Estimated by a model fitted to DFT

1. wurtzite GaN, complex of Y in place of one Ga atom and an extra, interstitial O atom: ML-estimated HSE06 binding energy of the neutral pair 0.54 eV
2. θ-Al2O3, nearest-neighbour configuration of the Ga-on-O substitution and one N atom in place of a host O atom: ML-estimated HSE06 neutral binding energy 2.67 eV
3. rutile SnO2, Sc on Sn's site next to a vacancy of Sn: surrogate HSE06 binding energy (positive if they attract) (Sc_Sn(+1) + v_Sn(0) → Sc_Sn–v_Sn(+1)) 2.1 eV
4. monoclinic HfO2 (P21/c), substitutional Se on the O sublattice beside substitutional Hf on the O sublattice: ML-estimated HSE06 binding energy associated with Hf_O(+4) + Se_O(0) → Hf_O–Se_O(+4) 1.28 eV
5. β-Ga2O3, complex of Be on the Ga sublattice and an extra O atom between lattice sites at nearest-neighbour separation: estimated HSE06 pair binding energy at total charge +1 1.15 eV
6. Si, pair made of an interstitial vanadium atom and substitutional Sn: estimated HSE06 complex binding energy ((Sn_Si-vanadium_i)^{+1} from Sn_Si^{0} + vanadium_i^{+1}, positive if bound) 0.17 eV
7. bixbyite In2O3 (Ia-3), Ti atom occupying an In site next to interstitial Co: estimated HSE06 pair binding energy for a Fermi level at the conduction band's bottom -0.24 eV
8. A-type La2O3, Al_La-Ta_La pair: ML-HSE06 charge-neutral pair binding energy 0.33 eV
9. monoclinic ZrO2, Ba_Zr-Lu_Zr pair: ML-estimated HSE06 binding energy (attraction positive) for Ba_Zr(-2) + Lu_Zr(-1) → Ba_Zr–Lu_Zr(-3) -0.25 eV
10. 2H-AlN, single N interstitial and Ca at a site normally held by Al on neighbouring sites: ML-HSE06 binding energy in the neutral charge state 2.25 eV
11. zinc-blende InP (F-43m), nearest-neighbor pair of interstitial nickel and iron replacing an indium atom: ML-HSE06 reaction energy gain for Fe_In(-1) + Ni_i(0) → Fe_In–Ni_i(-1) 0.33 eV
12. bulk hexagonal BN, nearest-neighbor pair of phosphorus on the boron site and aluminum on the boron site: ML-estimated HSE06 binding energy with pair and constituents neutral 0.7 eV
13. 4H-SiC, Pd in place of one Si atom paired with Ti in place of one Si atom: ML-predicted HSE06 reaction energy gain for Pd_Si(+1) + Ti_Si(0) → Pd_Si–Ti_Si(+1) 0.08 eV
14. zinc-blende ZnSe, Mg substituting for Zn paired with substitutional Nb on the Zn sublattice: ML-estimated HSE06 binding energy (positive if they attract) (Mg_Zn(0) + Nb_Zn(-1) → Mg_Zn–Nb_Zn(-1)) 0.03 eV
15. InGaZnO4 (P2/m), Ta at a site normally held by In adjacent to Na at a site normally held by In, an ordered alloy: ML-estimated HSE06 binding energy (positive if they attract) (between neutral defects) 6.07 eV
16. beta-Si3N4, complex of S at a site normally held by N and Ti at a site normally held by Si at nearest-neighbour separation: ML-HSE06 E_B (neutral) 2.29 eV
17. zircon, ZrSiO4, Ni on the Si sublattice and Mg occupying one Si site on neighbouring sites: ML-estimated HSE06 binding energy (positive if they attract) (between neutral defects) 1.1 eV
18. litharge-type SnO, complex of substitutional Ga on the Sn sublattice and Si substituting for Sn: estimated HSE06 fixed-charge binding energy for Ga_Sn(+1) + Si_Sn(0) → Ga_Sn–Si_Sn(+1) 0.15 eV
19. wurtzite ZnO (P63mc), Sn on Zn's site next to Y on Zn's site: surrogate HSE06 binding energy for Sn_Zn(+1) + Y_Zn(+1) → Sn_Zn–Y_Zn(+2) -0.47 eV
20. tetragonal SrTiO3, complex of substitutional P on the Ti sublattice and S at an O site: ML-predicted HSE06 binding energy of the complex formed via P_Ti(+1) + S_O(+4) → P_Ti–S_O(+5) 0.79 eV
21. quartz (SiO2) (P3221), first-neighbour pair formed by Ge at a site normally held by Si and the Ag_Si substitutional defect: ML-HSE06 binding energy (attraction positive) for Ag_Si(0) + Ge_Si(0) → Ag_Si–Ge_Si(0) 0.28 eV
22. zinc-blende GaAs (F-43m), 1NN complex of a single As vacancy with As on the Ga sublattice: ML-estimated HSE06 binding energy (positive if they attract) (Fermi level at the conduction band's bottom) 1.39 eV
23. diamond, Ag substituting for C immediately neighbouring one Hf atom in place of a host C atom: surrogate HSE06 complex binding energy, Ag_C(+1) + Hf_C(+1) → Ag_C–Hf_C(+2) 4.3 eV
24. tungstenite (WS2) (P63/mmc), Ge_W-Mo_W complex: estimated HSE06 binding energy (attraction positive) for Ge_W(-1) + Mo_W(0) → Ge_W–Mo_W(-1) -0.15 eV